Crystal & Space group & Method & Birefringence at 589 nm \\
\hline
monoclinic CaScBiO4 & P2/m & ML-r2SCAN+rVV10 shifted to the HSE06 gap & 0.138 \\
monoclinic TlTcH2Cl8 & C2/m & ML-r2SCAN+rVV10 shifted to the HSE06 gap & 0.89 \\
SrNa(AsO4)(OH) & P212121 & ML-r2SCAN shifted to the HSE06 gap & 0.0217 \\
monoclinic Rb2CdF3Cl & Cm & ML-r2SCAN+rVV10 shifted to the HSE06 gap & 0.0227 \\
triclinic SrMg3SiN4 & P-1 & ML-r2SCAN shifted to the HSE06 gap & 0.045 \\
BaGa2O4 & P21/c & ML-r2SCAN shifted to the HSE06 gap & 0.0204 \\
C12H16Br2N2Ca & P-1 & ML-r2SCAN+rVV10 shifted to the HSE06 gap & 0.233 \\
tetragonal Cd2P3H13C10O8F6 & I-4 & ML-r2SCAN+rVV10 shifted to the HSE06 gap & 0.0238 \\
trigonal ordered Zn3Ga5.5Al1.5Ge3N13 & P3 & ML-r2SCAN shifted to the HSE06 gap & 0.0092 \\
CsRb3In4Co4Cl24 & P-1 & ML-r2SCAN+U+rVV10 shifted to the HSE06 gap & 0.0186 \\
monoclinic Ca2Y2HfSi3O13 & P2_1/m & ML-r2SCAN shifted to the HSE06 gap & 0.033 \\
LaLuS2F2 & P4mm & ML-r2SCAN shifted to the HSE06 gap & 0.220 \\
monoclinic LiCuH3 & Cc & ML-r2SCAN shifted to the HSE06 gap & 0.45 \\
monoclinic Ba3Sr3Cr2IrO13 & P2_1/c & ML-r2SCAN shifted to the HSE06 gap & 0.86 \\
orthorhombic Rb2KAgO2 & Pnnm & ML-r2SCAN+rVV10 shifted to the HSE06 gap & 0.095 \\
VAsO4 & Cmcm & ML-r2SCAN+U shifted to the HSE06 gap & 0.145 \\